Output of a DFT surrogate (not simulated directly)

When VTiO3 in R-3 is calculated with ML-hybrid DFT (HSE06), the electronic permittivity is 7.79.

We ran ML-DFT (r2SCAN) on Al7ZnCo3Ag5 in P4/mmm and found that its shear modulus is 53 GPa.

When cubic CaS(100) on tetragonal CuGaSe2(110) is calculated with ML-r²SCAN+rVV10 with HSE06 band edges, the valence offset (film less substrate) is -1.27 eV.

We ran ML-DFT (r2SCAN) on a NiPd5(100) slab in P4/mmm and found that its work function is 4.74 eV.

We ran ML-DFT (r2SCAN) on Ti3NbN4 in Pm-3m and found that its shear modulus is 190 GPa.

When amorphous Hf25Sb44Se24Te7 is calculated with ML-r²SCAN+rVV10 (remark: a learned potential made the glass), the Young's modulus is 42.8 GPa.

We ran ML-r²SCAN+rVV10 with HSE06 band edges on tetragonal CsAgO(110) with a tetragonal TaAs(001) overlayer (remark: this method failed a lab check) and found that its electron barrier is 0.47 eV.

We ran an ML model of an optimally tuned hybrid with spin-orbit coupling on Li2HfSnS3O2 in R-3 and found that its predicted band gap is 3.23 eV.

We ran ML-r²SCAN+rVV10 with HSE06 band edges on rhombohedral Cs2O(0001) with a TiSi2(010) [Fddd] overlayer (remark: this method failed a lab check) and found that its electron barrier is 1.69 eV.

When orthorhombic CsCuO(100) on trigonal GeO2(10-10) is calculated with ML-r²SCAN+rVV10 with HSE06 band edges, the valence offset (film less substrate) is 4.12 eV.

We ran ML-r²SCAN+U+rVV10 on CrSn4O11 in P1 and found that its formation energy is -1.76 eV per atom.

When a Sn3GeSe4(010) slab in Pmn21 (from the bulk band edges) is calculated with ML-r²SCAN+rVV10, the ionization energy is 4.35 eV.